Q: What does ML-r²SCAN+rVV10 give for amorphous Co51Si33Ta16 oxide (remark: a learned potential made the glass)?
A: The energy of formation is -2.5 eV atom⁻¹.

Task: estimate the ML-DFT (r2SCAN) result for the (001) surface of Zn3Cu15Ag4Au8 (P-1).
Answer: E_vac − EF 4.6 eV

Q: What does ML-DFT (r2SCAN) give for Mg3Ta6In6Ag intermetallic (Amm2)?
A: The incompressibility is 107 GPa.

Q: What does ML-DFT (r2SCAN) give for C26H38Ge2N4 (P-1)?
A: The formation energy from the elements is -0.1 eV atom⁻¹.